# Learned estimates of DFT results for materials that may not exist (not calculations)

(023) K2Na2SiPb2Se6O2 surface [Cmcm, #63] by ML-r2SCAN+rVV10 -> ionization potential 4.8 eV